crystal; space group; case; functional; remark; trap level Et − Ev (1+/0) [eV]
Ba2MgTeO6; C2/m, monoclinic; Mg-on-Ba antisite defect (Mg_Ba); ML-DD-RSH-CAM; further charges may be stable; 1.38